The numbers that follow are not calculations or measurements: all are machine-learned estimates of what the specified method would give. Some random noise has been added.

In the case of the nearest-neighbour pair of a single scandium adatom and zinc on the W sublattice in single-layer WSe2, the complex binding energy (sum of the two neutral formation energies minus that of the neutral pair) from surrogate HSE06 is 4.4 eV.
The pairing energy for neutral pair from neutral constituents (positive if bound) obtained with surrogate HSE06 for interstitial Cu complexed with an O self-interstitial (Cuᵢ–Oᵢ) in zirconium(IV) silicate (I4₁/amd, #141) is 2.4 eV.
When a defect pair of cobalt at an interstitial site and iron at an interstitial site in fluorite CeO2 is treated with surrogate HSE06, the association energy (neutral pair from neutral constituents, positive means attraction) is 0.89 eV.
The surrogate HSE06 functional places the binding energy Eb (neutral defects, > 0 is attractive) for W-site Zr neighboring Ta in an interstitial position (Zr_W–Ta_i) in 2H-tungsten disulfide (P63/mmc) at 1.8 eV.
Surrogate HSE06 predicts the binding energy (positive if they attract) (between neutral defects) for a copper interstitial defect adjacent to a vanadium interstitial defect in cubic In2O3 to be 0.5 eV.
Within surrogate HSE06, the binding energy (positive if they attract) (between neutral defects) for the Ti–Li complex (Tiᵢ–Li_{C}) in C (carbon) (Fd3̄m, cubic) comes to 10.6 eV.
In this work, the E<sub>bind</sub> (neutral pair from neutral constituents, energy cost of separating the pair) for a complex of an interstitial Mn atom and an interstitial H atom (Mn<sub>i</sub>–H<sub>i</sub>) in cubic scandium sesquioxide (Ia-3) at the surrogate HSE06 level is about 1.2 eV.
Surrogate HSE06 predicts the pair binding energy for neutral defects (positive means attraction) for Bi on S's site next to interstitial Cu in 2H-MoS2 (P63/mmc) to be about 1.2 eV.
Evaluating the binding energy (positive = bound) for neutral defects for a Cr atom occupying a B lattice site complexed with a vanadium atom occupying a B lattice site in zinc blende boron nitride with surrogate HSE06 gives 0.64 eV.
The value we adopt for the surrogate HSE06 pair binding strength (energy by which the neutral pair lies below its separate neutral constituents) of single-layer WSe2 with a single Se vacancy sitting right next to one barium atom in place of a host W atom is about 2.4 eV.
The binding energy E$_{b}$ for neutral defects (positive means attraction) that surrogate HSE06 assigns to vanadium at an interstitial site adjacent to zirconium at an interstitial site in 2H-WSe$_{2}$ is 1.5 eV.
For V_Se-Be_W in 2H-WSe2, we find the surrogate HSE06 E_b for neutral defects (energy cost of separating the pair) to be 1.45 eV.
We report the surrogate HSE06 E_b (neutral defects, energy cost of separating the pair) for N on Te's site next to interstitial S in zinc-blende CdTe (F-43m) as 1.3 eV.
We report the surrogate HSE06 association energy for neutral defects (positive if bound) for N on As's site next to interstitial Ag in zinc-blende GaAs (F-43m) as about 0.93 eV.
